Neural-network predictions for materials that may not exist (not first-principles results).

## Ca3La2YPt3 (space group P1)
ML-DFT (r2SCAN) results
ħω_p (max): 2.32 eV